# Properties predicted by machine learning for known or invented materials (not first-principles results)

ML-r2SCAN+rVV10 with HSE06 band edges run on tetragonal GeO2(100)/InGaAs2(100) [zincblende (110)] finished: E_v(GeO2) - E_v(InGaAs2) = -3.31 eV
ML-r2SCAN+rVV10 run on amorphous Ga43Zn34Si23 oxide (remark: a learned potential made the glass) finished: density = 4.47 g/cm3